At the ML-r2SCAN level, Ag2Cr3Hf4Sn3O24 (space group C2, no. 5) shows a ΔHf of -2.27 eV atom⁻¹.
According to ML-r2SCAN+rVV10, Ge2PbC3 (space group Pmn2_1, no. 31) has a ΔHf of 0.26 eV atom⁻¹.
At the ML-r2SCAN level, Zn8Ge9Rh4 (space group C2/m, no. 12) shows a ΔHf of -0.17 eV atom⁻¹.
At the ML-r2SCAN level, La4N2S3 (space group C2/c, no. 15) shows a ΔHf of -2.22 eV atom⁻¹.